Machine-learning estimates, not calculations

| compound | space group | system | theory | remark | result |
|---|---|---|---|---|---|
| monoclinic hafnium oxide | - | substitutional Y on the Hf site paired with the vanadium interstitial | ML-HSE06 | shallow levels aren't counted | transition level below conduction band (+1/0) 2.18 eV |
| monoclinic ZrO2 | P21/c | complex of an interstitial Mn atom and La occupying one Zr site at nearest-neighbour separation | surrogate HSE06 | shallow levels aren't counted | CBM-referenced depth of ε(+3/+2) 3.76 eV |